Task: estimate the ML-r²SCAN shifted to the HSE06 gap result for Sc2(SO4)3 [R-3c, #167].
Answer: linear absorption coefficient (direct transitions, 589 nm) 0.0 per μm

Task: estimate the ML-r²SCAN+rVV10 shifted to the HSE06 gap result for Tm2SrSe4 [Fd-3m, #227].
Answer: linear absorption coefficient (direct transitions, 589 nm) 0.0 per μm

Q: What does ML-r²SCAN+U shifted to the HSE06 gap give for SrFe(SO4)2 [P-1, #2]?
A: The linear absorption coefficient (direct transitions, 589 nm) is 0.0 per μm.

Q: What does ML-r²SCAN+rVV10 shifted to the HSE06 gap give for KRb2Na3Zn2O5 [P42/mnm, #136]?
A: The linear absorption coefficient (direct transitions, 589 nm) is 0.0 per μm.

Q: What does ML-r²SCAN shifted to the HSE06 gap give for TlCd4V3O12 [R3, #146]?
A: The linear absorption coefficient (direct transitions, 589 nm) is 0.0 per μm.

Task: estimate the ML-r²SCAN+rVV10 shifted to the HSE06 gap result for NaRaP [Pnma, #62].
Answer: linear absorption coefficient (direct transitions, 589 nm) 6.3 per μm

Task: estimate the ML-r²SCAN+rVV10 shifted to the HSE06 gap result for C11H5AuBr2F5N [P-1].
Answer: linear absorption coefficient (direct transitions, 589 nm) 0.0 per μm

Q: What does ML-r²SCAN+rVV10 shifted to the HSE06 gap give for C22H24Pb6O12Zn2 [P-1]?
A: The linear absorption coefficient (direct transitions, 589 nm) is 0.0 per μm.

Task: estimate the ML-r²SCAN+rVV10 shifted to the HSE06 gap result for KTiHSe3 [C2/m].
Answer: linear absorption coefficient (direct transitions, 589 nm) 12.9 per μm

Q: What does ML-r²SCAN shifted to the HSE06 gap+SOC give for Cs2AgBiF6 [Fm-3m, #225]?
A: The linear absorption coefficient (direct transitions, 589 nm) is 0.0 per μm.

Q: What does ML-r²SCAN+U+rVV10 shifted to the HSE06 gap give for TcO2 [P-3m1, #164]?
A: The linear absorption coefficient (direct transitions, 589 nm) is 0.0 per μm.

Task: estimate the ML-r²SCAN shifted to the HSE06 gap result for Ac2Zr2O7 [Fd-3m, #227].
Answer: linear absorption coefficient (direct transitions, 589 nm) 0.0 per μm

Q: What does ML-r²SCAN+rVV10 shifted to the HSE06 gap give for BaSe2 [C2/c, #15]?
A: The linear absorption coefficient (direct transitions, 589 nm) is 8.5 per μm.

Q: What does ML-r²SCAN+rVV10 shifted to the HSE06 gap give for C30H32V2O2S2Si2 [P-1, #2]?
A: The linear absorption coefficient (direct transitions, 589 nm) is 0.0 per μm.

Task: estimate the ML-r²SCAN+U shifted to the HSE06 gap result for Tc2NpO6 [Immm, #71].
Answer: linear absorption coefficient (direct transitions, 589 nm) 18.5 per μm

Task: estimate the ML-r²SCAN shifted to the HSE06 gap result for Mg2CdTiO6 [R3, #146].
Answer: linear absorption coefficient (direct transitions, 589 nm) 0.0 per μm

Q: What does ML-r²SCAN shifted to the HSE06 gap give for Lu8Hf3Se18 [Cm, #8]?
A: The linear absorption coefficient (direct transitions, 589 nm) is 0.1 per μm.

Q: What does ML-r²SCAN shifted to the HSE06 gap+SOC give for Cs2Sr2UO6 [C2/m, #12]?
A: The linear absorption coefficient (direct transitions, 589 nm) is 0.0 per μm.

Task: estimate the ML-r²SCAN+rVV10 shifted to the HSE06 gap result for Ca(XeF2)4(PF6)2 [P21, #4].
Answer: linear absorption coefficient (direct transitions, 589 nm) 0.0 per μm

Task: estimate the ML-r²SCAN shifted to the HSE06 gap result for Rb2Li2SiO4 [P-1, #2].
Answer: linear absorption coefficient (direct transitions, 589 nm) 0.0 per μm

Task: estimate the ML-r²SCAN shifted to the HSE06 gap result for Ba2Sb2O7 [P-1, #2].
Answer: linear absorption coefficient (direct transitions, 589 nm) 0.0 per μm

Task: estimate the ML-r²SCAN+U+rVV10 shifted to the HSE06 gap result for CdMn5Cl12 [C2/m].
Answer: linear absorption coefficient (direct transitions, 589 nm) 0.0 per μm

Task: estimate the ML-r²SCAN shifted to the HSE06 gap+SOC result for Cs2YbPa3HI18 [C2/c].
Answer: linear absorption coefficient (direct transitions, 589 nm) 0.8 per μm

Task: estimate the ML-r²SCAN+rVV10 shifted to the HSE06 gap result for InS [P-3m1, #164].
Answer: linear absorption coefficient (direct transitions, 589 nm) 2.0 per μm

Q: What does ML-r²SCAN+rVV10 shifted to the HSE06 gap give for CaPbBr4 [C2/m, #12]?
A: The linear absorption coefficient (direct transitions, 589 nm) is 0.0 per μm.

Task: estimate the ML-r²SCAN+rVV10 shifted to the HSE06 gap result for Ca7B4S13 [C2/c, #15].
Answer: linear absorption coefficient (direct transitions, 589 nm) 0.0 per μm

Task: estimate the ML-r²SCAN shifted to the HSE06 gap result for NaTiOF3 [Cmc21].
Answer: linear absorption coefficient (direct transitions, 589 nm) 0.0 per μm

Q: What does ML-r²SCAN shifted to the HSE06 gap+SOC give for NaCdGaF6 [P312, #149]?
A: The linear absorption coefficient (direct transitions, 589 nm) is 0.0 per μm.

Q: What does ML-r²SCAN+rVV10 shifted to the HSE06 gap give for Tl2TcBr2Cl4 [C2/m, #12]?
A: The linear absorption coefficient (direct transitions, 589 nm) is 0.0 per μm.

Q: What does ML-r²SCAN shifted to the HSE06 gap give for Cs2Rb3ClO6 [C2/m, #12]?
A: The linear absorption coefficient (direct transitions, 589 nm) is 0.0 per μm.

Task: estimate the ML-r²SCAN shifted to the HSE06 gap result for VCdF5 [P-1].
Answer: linear absorption coefficient (direct transitions, 589 nm) 0.0 per μm

Q: What does ML-r²SCAN+U shifted to the HSE06 gap give for Cs4ReBi2F17 [Cc, #9]?
A: The linear absorption coefficient (direct transitions, 589 nm) is 0.0 per μm.